1. monolayer WSi2N4 on Pd(100): ML-r2SCAN+rVV10 rigid work of separation 0.71 J/m2
2. a-SiO$_{2}$/(Ga,Tm)O$_{x}$/a-HfO$_{2}$ (Ga:Tm = 50:50 in the interlayer): ML-r2SCAN meta-GGA (remark: a learned potential made the glass; this method failed a lab check; the HfO2 is largely crystalline) shift in threshold voltage -0.078 V
3. Fe$_{2}$RbH$_{3}$BrCl$_{3}$ in P6$_{3}$/m, #176: ML-r2SCAN meta-GGA effective mass of electrons 22.3 m_0
4. Ga$_{3}$AgP$_{2}$Te$_{2}$ in Cm, #8, 300 K: ML-r2SCAN+rVV10 κ$_{lat}$ without phonon-isotope scattering 2.76 W/(m K)